Machine-learning estimates, not calculations

At the ML-r2SCAN+rVV10 level, P3121 BaZnO2(10-10) on P-3m1 Ho2O2Se(0001) shows a work of separation of 1.27 J/m^2. According to ML-r2SCAN+rVV10, Fm-3m Ag(100) on Pm-3m ScPd3(100) has a work of separation of 3.27 J/m^2. At the ML-r2SCAN+rVV10 level, a Ta2GaC (0001) [P6_3/mmc]/TbHg (100) [Pm-3m] junction shows a work of separation of 3.46 J/m^2. At the ML-r2SCAN+rVV10 level, a ScGe (001) [Cmcm]/TbAs (100) [Fm-3m] junction shows a work of separation of 1.23 J/m^2.